Estimates from a network trained on simulations for known or invented materials (not calculations):

## H18C15BrN3O4 (space group Imm2)
ML-r2SCAN+rVV10 results
static k value: 3.98

## Ba2Nd5CuIr3O18 (space group I-4)
ML-r2SCAN and HSE06 results
static k value: 22.2

## Ba3Sc2O5I2 (space group I4/mmm)
ML-HSE results
static k value: 16.2

## Sb3NbO7 (space group P-1)
ML-r²SCAN results
static k value: 42.6

## Cs3LiAg2Bi2 (space group I4/m)
ML-r²SCAN results
static k value: 12.7

## AgTa(AsO4)2 (space group C2/m)
ML-r²SCAN results
static k value: 13.7

## Sr21Ga14Cu2O43 (space group R-3c)
ML-r2SCAN+U, with HSE06's ε∞ results
static k value: 13.8

## RaReO4 (space group P-4m2)
ML-r²SCAN results
static k value: 11.0

## Sr2MnS3 (space group Pnma)
ML-r2SCAN+rVV10 and HSE06 results
static k value: 10.6

## Na2Te2O7 (space group Ima2)
ML-r²SCAN results
static k value: 11.7

## TiCr2Br3Cl3 (space group P-1)
ML-r2SCAN+U+rVV10 and HSE06 results
static k value: 5.99

## GdNpZnCd3O9 (space group Pm)
ML-r²SCAN results
static k value: 20.9

## Cu2BiPb3ClO9 (space group P21/m)
ML-r2SCAN and HSE06 results
static k value: 30.8

## Tl4MgSb2Cl12 (space group R-3m)
ML-r2SCAN and r2SCAN+rVV10 results
static k value: 22.5

## Zn2GaAsO6 (space group C2/c)
ML-r2SCANh results
static k value: 10.8

## Mg2SiSb2Te (space group I-4m2)
ML-r2SCAN+rVV10 and PBEsol+U results
static k value: 11.6

## Sr3Ta4Ge3P2O24 (space group C2/m)
ML-HSE results
static k value: 19.0

## CaSn3Se4 (space group R3)
ML-r2SCANh results
static k value: 38.2

## MgZnO2 (space group P3m1)
ML-HSE results
static k value: 7.2

## lanthanum gallate (LaGaO3) (space group Pnma)
ML-r²SCAN results
static k value: 26.3

## magnesium oxalate (MgC2O4) (space group Pna21)
ML-r²SCAN results
static k value: 5.28

## Ag2AlBS4 (space group I-4)
ML-r²SCAN results
static k value: 8.4

## C5H12CuISn2S (space group P-1)
ML-r2SCAN and r2SCAN+rVV10 results
static k value: 5.19

## Gd5As3P2O20 (space group I41/a)
ML-r²SCAN results
static k value: 13.8